Output of a DFT surrogate (not calculations).

Calculations on Cu(001)/baddeleyite-structured ZrO2(001) with ML-r2SCAN+rVV10 with HSE06 band edges yield an n-type barrier height of 1.20 eV. Calculations on V(110)/α-cristobalite-structured SiO2(101) with ML-r2SCAN+rVV10 with HSE06 band edges yield an n-type barrier height of 3.17 eV. Calculations on CoAl(110)/SnO2(110) with ML-r2SCAN+rVV10 with HSE06 band edges yield an n-type barrier height of -0.31 eV. Calculations on Re(0001)/bixbyite-structured In2O3(110) with ML-r2SCAN+rVV10 with HSE06 band edges yield an n-type barrier height of -0.33 eV. With ML-r2SCAN+rVV10 with HSE06 band edges, we obtain for Mo(110)/BaWO4(001) an n-type barrier height of 1.66 eV. Calculations on Na(110)/LiYF4(112) with ML-r2SCAN+rVV10 with HSE06 band edges yield an n-type barrier height of 2.21 eV. With ML-r2SCAN+rVV10 with HSE06 band edges, we obtain for Mo(110)/NaTaO3(010) an n-type barrier height of 0.13 eV. Calculations on CuPd(110)/MgWO4(010) with ML-r2SCAN+rVV10 with HSE06 band edges yield an n-type barrier height of 1.14 eV. With ML-r2SCAN+rVV10 with HSE06 band edges, we obtain for Ir(111)/ZnF2(100) an n-type barrier height of 2.29 eV. Calculations on Sb(0001)/B2O3(01−11) with ML-r2SCAN+rVV10 with HSE06 band edges yield an n-type barrier height of 3.17 eV. With ML-r2SCAN+rVV10 with HSE06 band edges, we obtain for Pd(001)/Li-terminated LiAlO2(101) an n-type barrier height of 3.20 eV. Calculations on Na(110)/Al-terminated LiAlO2(101) with ML-r2SCAN+rVV10 with HSE06 band edges yield an n-type barrier height of 1.94 eV. With ML-r2SCAN+rVV10 with HSE06 band edges, we obtain for Cu3Au(111)/LaAlO3(10−14) an n-type barrier height of 1.72 eV. With ML-r2SCAN+rVV10 with HSE06 band edges, we obtain for Re(0001) on YAlO3(100) (orthorhombic perovskite structure) an n-type barrier height of 3.21 eV. With ML-r2SCAN+rVV10 with HSE06 band edges, we obtain for CoAl(110)/diamond-structured C(111) an n-type barrier height of 4.00 eV.